amorphous Hf75Cr25 oxynitride with 43% N by ML-DFT-r2SCAN (remark: a learned potential made the glass) → static dielectric constant 23.4
a-Te30.5Al3.4O66.1 by ML-DFT-r2SCAN (remark: a learned potential made the glass) → static dielectric constant 20.5
amorphous Mg57Ta43 oxide by ML-DFT-r2SCAN (remark: a learned potential made the glass) → static dielectric constant 14.9
a-Si22.3Al9.1Zr8.4O30.7N29.5 by ML-DFT-r2SCAN (remark: a learned potential made the glass) → static dielectric constant 10.9
a-Zn19.2Ga11.7Te10.8O58.3 by ML-DFT-r2SCAN (remark: a learned potential made the glass) → static dielectric constant 13.7
amorphous Hf51Ge34Sb15 oxide by ML-DFT-r2SCAN (remark: a learned potential made the glass) → static dielectric constant 13.6
amorphous Mo59Ba16Ti14Ge11 oxide by ML-DFT-r2SCAN (remark: a learned potential made the glass) → static dielectric constant 13.0
a-Si17.5Mg11.9Zr7.8O62.7 by ML-DFT-r2SCAN (remark: a learned potential made the glass) → static dielectric constant 9.0